According to an ML model of a dielectric-dependent hybrid + SOC, the K0.5Ag0.5TaO3–BiScO3 heterointerface on PrScO3(001) (remark: this method failed a lab check) has a hole barrier from the first layer into the second of -0.54 eV.